formula & space group & case & functional & result \\
\hline
Be2CrO4 & I-4 & - & ML-DFT-r2SCAN & r2SCAN-BTE orientationally averaged lattice thermal conductivity at room temperature in the isotopically pure limit 39 W/(m K) \\
monoclinic Zn6NbY6Ge2O21 & No. 12 & - & ML-DFT-r2SCAN & r2SCAN-BTE orientationally averaged lattice thermal conductivity at room temperature in the isotopically pure limit 5 W/(m K) \\
Mg2In2Te3S2 & P-3m1 & at 300 K & ML-r2SCAN+rVV10 & κ_lat without phonon-isotope scattering 2.2 W/(m K) \\
trigonal IrNaSe2 & No. 164 & - & ML-DFT-r2SCAN & r2SCAN-BTE orientationally averaged lattice thermal conductivity at room temperature in the isotopically pure limit 8 W/(m K) \\